rhombohedral Rh10BPt4 [R-3m] was studied in ML-r2SCAN, where its interband ε2 (3 eV) equals 12.6.
monoclinic TaV2W2B4 [C2/m] was studied in ML-r2SCAN, where its interband ε2 (3 eV) equals 16.3.
Within ML-r2SCAN, orthorhombic CaYCo10 [Pmmm] is found to have an interband ε2 (3 eV) of 14.0.
cubic Y2AgAu [Fm-3m] was studied in ML-r2SCAN, where its interband ε2 (3 eV) equals 6.47.
Within ML-r2SCAN, orthorhombic IrCu2Zn8 [Imm2] is found to have an interband ε2 (3 eV) of 14.7.
cubic MgCu2Ge [Fm-3m] was studied in ML-r2SCAN, where its interband ε2 (3 eV) equals 15.7.
Within ML-r2SCAN, Y6ZnCu5 [Cmmm] is found to have an interband ε2 (3 eV) of 7.53.
monoclinic Y4SbPSe2 [P2/m] was studied in ML-r2SCAN, where its interband ε2 (3 eV) equals 7.07.
Within ML-r2SCAN, Al2V9Ga4Fe9 [Immm] is found to have an interband ε2 (3 eV) of 22.0.
Within ML-r2SCAN, TbPdAl [P-62m] is found to have an interband ε2 (3 eV) of 11.9.
Sr4Y8Sn15 [P63/mmc] was studied in ML-r2SCAN, where its interband ε2 (3 eV) equals 14.9.
Within ML-r2SCAN, orthorhombic Zr3Rh4Sb4 [Immm] is found to have an interband ε2 (3 eV) of 15.7.
Within ML-r2SCAN, trigonal Be2ZnAgPd4S4 [P-3m1] is found to have an interband ε2 (3 eV) of 8.5.
Within ML-r2SCAN, Au12Cu6Sn [Im-3] is found to have an interband ε2 (3 eV) of 8.4.
Within ML-r2SCAN, orthorhombic SrZn5Co7 [Imm2] is found to have an interband ε2 (3 eV) of 12.1.
Within ML-r2SCAN, hexagonal V2GePd2Ru6Rh [P-6] is found to have an interband ε2 (3 eV) of 24.6.
tetragonal MnNi6Zn [P4/mmm] was studied in ML-r2SCAN, where its interband ε2 (3 eV) equals 12.8.
tetragonal LaZr2Zn [P4/mmm] was studied in ML-r2SCAN, where its interband ε2 (3 eV) equals 13.2.
triclinic InCo4Al [P1] was studied in ML-r2SCAN, where its interband ε2 (3 eV) equals 11.9.
Within ML-r2SCAN+rVV10, orthorhombic HfIn2As [Amm2] is found to have an interband ε2 (3 eV) of 18.1.
Within ML-r2SCAN, Zn3Cu4Ag [R-3m] is found to have an interband ε2 (3 eV) of 8.5.
Within ML-r2SCAN, cubic InAu4S8 [F-43m] is found to have an interband ε2 (3 eV) of 9.2.
tetragonal V5RhIr4 [P4/mmm] was studied in ML-r2SCAN, where its interband ε2 (3 eV) equals 27.6.
PdGa6Al [C2/m] was studied in ML-r2SCAN, where its interband ε2 (3 eV) equals 15.8.
Within ML-r2SCAN, monoclinic V3Nb8 [C2/m] is found to have an interband ε2 (3 eV) of 19.5.
Within ML-r2SCAN, monoclinic Ba6Sr9In5Cu40 [P2/m] is found to have an interband ε2 (3 eV) of 7.69.
Within ML-r2SCAN, monoclinic La3Y2Co2 [C2/m] is found to have an interband ε2 (3 eV) of 12.7.
rhombohedral YRuPd2Ga4 [R-3m] was studied in ML-r2SCAN, where its interband ε2 (3 eV) equals 11.4.
tetragonal Li2NiAu [I4/mmm] was studied in ML-r2SCAN, where its interband ε2 (3 eV) equals 8.4.
Within ML-r2SCAN, Y2Cu3Zn2 [C2/m] is found to have an interband ε2 (3 eV) of 8.0.
orthorhombic La2Pt4P3Sb [Cmm2] was studied in ML-r2SCAN, where its interband ε2 (3 eV) equals 13.0.
Within ML-r2SCAN+rVV10, tetragonal LaYSc2SeS [P4/nmm] is found to have an interband ε2 (3 eV) of 6.29.